Task: estimate the ML-r²SCAN+rVV10 result for amorphous Al38P4Te47Se11 (remark: a learned potential made the glass).
Answer: Young's modulus 30.8 GPa

Task: estimate the ML-r2SCAN result for a (001)-oriented surface of lüneburgite (Mg3[BPO4(OH)3]2·6H2O).
Answer: surface energy 0.44 J/m2

Task: estimate the ML-r²SCAN with hybrid band edges result for the amorphous LaO1.09N0.27/single-layer MoS2 interface (remark: a learned potential made the glass; this method failed a lab check).
Answer: electron barrier 2.57 eV

Task: estimate the ML-PBEsol result for the (001) surface of YNi5 [P-1].
Answer: surface energy 2.18 J/m2

Task: estimate the ML-r2SCAN result for (HfO2)0.78(La2O3)0.079(Nb2O5)0.051(CaO)0.09 glass (remark: a learned potential made the glass).
Answer: static dielectric constant 20.0

Task: estimate the ML-RPBE result for a (10-14)-oriented surface of Ca3TbAu2As4 [R-3m, #166].
Answer: adsorption energy of H by RPBE -0.20 eV

Q: What does ML-r2SCAN give for CaBi2TiO6 [R3, #146]?
A: The mean electron mass is 1.76 m_e.

Q: What does ML-r2SCAN give for CrAu7Bi [Pm]?
A: The energy of formation is 0.00 eV/atom.